rhombohedral ZnP2Te4 [#160], neutral zinc-site vacancy (V_Zn), in the zinc-rich limit | ML-r²SCAN+rVV10 | formation energy E_f: 1.16 eV
amorphous Ni-Al-Hf (17 at.% Al and 16 at.% Hf, balance Ni) | ML-r2SCAN (remark: a learned potential made the glass; the modulus is about 15% above a fully relaxed glass's) | elastic modulus (E): 122 GPa